Estimates for ideal, clean interfaces

Within estimated r²SCAN+rVV10, a film of bcc Na (110) on tetragonal BaTiO3 (110) (remark: this method failed a lab check: work of separation) is found to have a work of separation (WoS) of 1.01 J/m2.
Within estimated r²SCAN+rVV10, a film of trigonal Ge2Sb2Te5 (0001) on rhombohedral YOF (01-12) is found to have a work of separation (WoS) of 0.29 J/m2.
a film of bcc Ta (100) on CdSb-type ZnAs (100) was studied in estimated r²SCAN+rVV10 (remark: this method failed a lab check: work of separation), where its work of separation (WoS) equals 3.32 J/m2.
a film of orthorhombic BaPd (010) on tetragonal Sn (110) was studied in estimated r²SCAN+rVV10, where its work of separation (WoS) equals 1.44 J/m2.